Estimates from a network trained on simulations for materials that may not exist.

Calculations on Mn2Al9 [P21/c] with ML-r2SCAN meta-GGA yield an average linear thermal expansion coefficient at 300 K of 14.2 ppm/K.